# Neural-network predictions (not simulated directly)

[ML-r2SCAN+rVV10] amorphous Ti₀.₇₂In₀.₁₆Nb₀.₁₂O₁.₉₈ (remark: a learned potential made the glass): density = 4.50 g/cm³
[ML-r2SCAN+rVV10] film of Mo₃Ga(100) on WSe₂(0001), coincidence cell 2 (remark: this method failed a lab check): work of separation = 1.12 J/m²
[ML-r2SCAN meta-GGA] interface between Ca₃Ru and a-Al₂O₃ (remark: a learned potential made the glass; this method failed a lab check): effective work function = 3.28 eV
[ML-r2SCAN+rVV10 with HSE06 band edges] single-layer ZrS₂ contacted by In(001) (remark: this method failed a lab check): electron barrier = 0.31 eV
[ML-r2SCAN+rVV10 with HSE06 band edges] Fm-3m PbSe(100) on I4/mcm SrS2(100): valence offset (film less substrate) = 0.34 eV
[ML-HSE06 hybrid DFT] orthorhombic Al₅P₃S₃ (No. 25), Mg atom occupying an Al lattice site (Mg(Al)) (remark: further charges may be stable): transition level above valence band (0/-1) = 0.71 eV
[ML-r2SCAN+rVV10 with HSE06 band edges] Ca₃SnO(110)/InGaSb₂(100) [zincblende (110)] interface: valence offset (film less substrate) = 0.48 eV
[ML-r2SCAN+rVV10] rhombohedral HgZn₂F₆ (No. 146): formation energy = -2.24 eV per atom